A fitted model's guesses for possibly hypothetical materials.

At the ML-HSE06 level, Mn replacing Ga (Mn_Ga) in orthorhombic Ga2GeO5 in Cmcm (remark: further charges may be stable) shows a (-1/0) level relative to the valence band maximum of 3.27 eV.
According to ML-DD-RSH-CAM, Li replacing Zn (Li_Zn) in orthorhombic ZnMgLa2Te5 in Cmc2_1 (remark: further charges may be stable) has a (-1/0) level relative to the valence band maximum of 0.00 eV.